Surrogate-model predictions

Q: What does ML-estimated HSE06 hybrid DFT give for Fe substituting for Hf next to a Cu interstitial in ordered Hf0.5Zr0.5O2 [Pc] (ordered alloy)?
A: The binding energy of the complex (> 0 is attractive) for neutral pair from neutral constituents is 4.65 eV.

Task: estimate the ML-estimated HSE06 hybrid DFT result for Hf substituting for Ga next to the N self-interstitial in GaN (gallium nitride).
Answer: binding energy of the complex (> 0 is attractive) for (Hf_Ga–N_i) (q = +2) formed from Hf_Ga (q = +1) + N_i (q = +1) -0.49 eV

Q: What does estimated HSE06 hybrid DFT give for Sb substituting for B next to W substituting for B in cubic boron nitride (remark: shallow levels aren't counted)?
A: The transition level ε(0/+1) measured from the VBM is 4.11 eV.

Task: estimate the surrogate r2SCAN meta-GGA result for Ge interstitial migration in anatase titanium dioxide (neutral charge state).
Answer: migration barrier 1.01 eV

Q: What does ML-HSE06 hybrid DFT give for Re substituting for Cd next to Sr substituting for Cd in CdTe (cadmium telluride) (remark: shallow levels aren't counted)?
A: The transition level ε(0/+1) measured from the VBM is 1.27 eV.

Task: estimate the estimated HSE06 hybrid DFT result for Cl substituting for O next to Sc substituting for Zn in ZnO (zinc oxide).
Answer: binding energy of the complex (> 0 is attractive) for (Cl_O–Sc_Zn) (q = +2) formed from Cl_O (q = +1) + Sc_Zn (q = +1) -0.75 eV

Q: What does ML-estimated HSE06 hybrid DFT give for As substituting for Hf next to W substituting for Hf in HfO2 (hafnium oxide) [Pca21] (remark: shallow levels aren't counted)?
A: The transition level ε(+1/+2) measured from the VBM is 3.2 eV.

Q: What does estimated HSE06 hybrid DFT give for Ga on Hf's site next to Ta on Hf's site in HfSiO4 [I41/amd]?
A: The binding energy of the complex (> 0 is attractive) for neutral pair from neutral constituents is 4.61 eV.

Task: estimate the surrogate HSE06 hybrid DFT result for I substituting for N next to a Li interstitial in β-silicon nitride.
Answer: binding energy of the complex (> 0 is attractive) for (I_N–Li_i) (q = -1) formed from I_N (q = 0) + Li_i (q = -1) 1.42 eV

Q: What does ML-predicted HSE06 hybrid DFT give for P substituting for Si next to a Si-on-O antisite in alpha-quartz silica (remark: shallow levels aren't counted)?
A: The transition level ε(-1/0) measured down from the CBM is 3.1 eV.

Q: What does estimated HSE06 hybrid DFT give for Sc substituting for Ca next to a C interstitial in fluorite calcium fluoride?
A: The binding energy of the complex (> 0 is attractive) for (Sc_Ca–C_i) (q = -2) formed from Sc_Ca (q = -1) + C_i (q = -1) is 0.52 eV.

Q: What does ML-predicted HSE06 hybrid DFT give for N substituting for O next to Sn substituting for Cu in cuprite (cuprous oxide) (remark: shallow levels aren't counted)?
A: The transition level ε(0/+1) measured down from the CBM is 1.87 eV.